Estimates, from a fitted model

# ML-estimated bandgap [eV]; ML-estimated point of fusion [K]
Ba₂Ca₀.₉₆Cu₀.₀₄Pd₃O₆ | 1.61, 1681
Hg₀.₂Mg₀.₈AgPS₄ | 2.61, 978
EuCu₂Ge₀.₉₅Sn₀.₀₅S₄ | 2.23, 1269
CuFePtS₄ (copper iron platinum sulfide) | 0.40, 1132
Zn2.73Al0.072In0.108N2 | 1.71, 1565
P₀.₂Ta₀.₈O₁.₉ | 2.77, 1912
Mg0.93Zn2.022Ga0.0461In0.0019S3 | 3.96, 1653
Li₂SrSn₀.₉Si₀.₁S₄ | 3.20, 1308
PrNd₃S₆ (praseodymium neodymium sulfide) | 2.25, 1912
Cu0.91Fe0.09O | 1.53, 1271
GeDy4Te1.75Se5.25 | 1.14, 1576
K₂.₈₈Cs₀.₁₂NaSn₃Se₈ | 2.18, 836
Ag₀.₂Cu₁.₈HgSnS₄ | 0.93, 1097
Mg₀.₁AlCuHg₁.₉S₄ | 1.43, 1240
MnSb₁.₉₆As₀.₀₄Se₄ | 0.56, 873
NaZn2AlCl2O3 | 5.71, 1194
TeSe₂ | 1.19, 628
La₂Ga₀.₀₆₆In₀.₂₆₄SbS₅ | 1.82, 1411
Ga₀.₈₆Ag₁.₁₄Te₂.₂ (gallium silver telluride) | 1.03, 972
MgS₀.₄Te₀.₆ | 3.47, 1485
Li₂Hg₀.₉Mg₂.₁Si₂S₈ | 3.36, 1148
Li₂SnWO₆ (lithium tin tungsten oxide) | 3.79, 1510
RbTlHfSe3 | 1.40, 1244
ZnZr₀.₀₅Ti₀.₉₅O₃ (zinc zirconium titanium oxide) | 3.58, 1627